Estimates, from a fitted model

RT ML-estimated Knoop hardness of Ag3As: 1.6 GPa